A fitted model's guesses for materials that may not exist (not calculations).

ML-r2SCAN+rVV10 with HSE06 band edges gives a Ti₃C₂Cl₂ contact to single-layer bismuth oxyiodide (remark: this method failed a lab check) a Schottky barrier to the conduction band of -0.1 eV.
ML-r2SCAN+rVV10 with HSE06 band edges predicts that a HfSiS contact to single-layer gallium selenide (remark: this method failed a lab check) has a Schottky barrier to the conduction band of 1.4 eV.
ML-r2SCAN+rVV10 with HSE06 band edges gives a 1T-TaS₂ contact to single-layer bismuth oxychloride (remark: this method failed a lab check) a Schottky barrier to the conduction band of 0.6 eV.
ML-r2SCAN+rVV10 with HSE06 band edges gives monolayer BiOBr on graphite (remark: this method failed a lab check) a Schottky barrier to the conduction band of -0.2 eV.
ML-r2SCAN+rVV10 with HSE06 band edges gives monolayer SnSe on Al(111) (remark: this method failed a lab check) a Schottky barrier to the conduction band of 0.6 eV.
ML-r2SCAN+rVV10 with HSE06 band edges predicts that a ruthenium(101̄1) contact to single-layer indium monoselenide (remark: this method failed a lab check) has a Schottky barrier to the conduction band of 1.0 eV.
ML-r2SCAN+rVV10 with HSE06 band edges predicts that a molybdenum(110) contact to single-layer hafnium disulfide (remark: this method failed a lab check) has a Schottky barrier to the conduction band of 0.4 eV.
ML-r2SCAN+rVV10 with HSE06 band edges gives a magnesium(0001) contact to single-layer MoSSe (S side down) (remark: this method failed a lab check) a Schottky barrier to the conduction band of 0.3 eV.
ML-r2SCAN+rVV10 with HSE06 band edges gives an antimony(0001) contact to single-layer gallium telluride (remark: this method failed a lab check) a Schottky barrier to the conduction band of 0.5 eV.
ML-r2SCAN+rVV10 with HSE06 band edges predicts that a molybdenum(110) contact to single-layer palladium disulfide (remark: this method failed a lab check) has a Schottky barrier to the conduction band of 1.1 eV.
ML-r2SCAN+rVV10 with HSE06 band edges gives a tin(100) contact to single-layer α-In₂Se₃ (octahedral indium down) (remark: this method failed a lab check) a Schottky barrier to the conduction band of -0.5 eV.
ML-r2SCAN+rVV10 with HSE06 band edges predicts that a titanium nitride (100) contact to single-layer zirconium trisulfide (remark: this method failed a lab check) has a Schottky barrier to the conduction band of 0.2 eV.
ML-r2SCAN+rVV10 with HSE06 band edges gives a copper(110) contact to single-layer zirconium diselenide (remark: this method failed a lab check) a Schottky barrier to the conduction band of 0.2 eV.
ML-r2SCAN+rVV10 with HSE06 band edges gives a Td-MoTe₂ contact to single-layer gallium telluride (remark: this method failed a lab check) a Schottky barrier to the conduction band of 1.2 eV.
ML-r2SCAN+rVV10 with HSE06 band edges gives an AuIn₂(111) contact to single-layer tin monoxide (remark: this method failed a lab check) a Schottky barrier to the conduction band of 1.7 eV.
ML-r2SCAN+rVV10 with HSE06 band edges predicts that monolayer PtTe2 on ZrSiTe (remark: this method failed a lab check) has a Schottky barrier to the conduction band of 0.9 eV.
ML-r2SCAN+rVV10 with HSE06 band edges gives an yttrium(101̄0) contact to single-layer hafnium diselenide (remark: this method failed a lab check) a Schottky barrier to the conduction band of 0.2 eV.
ML-r2SCAN+rVV10 with HSE06 band edges predicts that a bismuth(0001) contact to single-layer bismuth oxybromide (remark: this method failed a lab check) has a Schottky barrier to the conduction band of -0.3 eV.
ML-r2SCAN+rVV10 with HSE06 band edges gives monolayer PtTe2 on Sn(101) (remark: this method failed a lab check) a Schottky barrier to the conduction band of 0.7 eV.
ML-r2SCAN+rVV10 with HSE06 band edges gives a thallium(101̄0) contact to single-layer tungsten disulfide (remark: this method failed a lab check) a Schottky barrier to the conduction band of 0.3 eV.
ML-r2SCAN+rVV10 with HSE06 band edges predicts that an aluminum(110) contact to single-layer α-In₂Se₃ (octahedral indium down) (remark: this method failed a lab check) has a Schottky barrier to the conduction band of -0.3 eV.
ML-r2SCAN+rVV10 with HSE06 band edges predicts that monolayer InSe on Re(10-10) (remark: this method failed a lab check) has a Schottky barrier to the conduction band of 1.0 eV.
ML-r2SCAN+rVV10 with HSE06 band edges predicts that a ruthenium(112̄0) contact to single-layer platinum diselenide (remark: this method failed a lab check) has a Schottky barrier to the conduction band of 1.5 eV.
ML-r2SCAN+rVV10 with HSE06 band edges gives a tin(101) contact to single-layer MoSSe (S side down) (remark: this method failed a lab check) a Schottky barrier to the conduction band of 0.4 eV.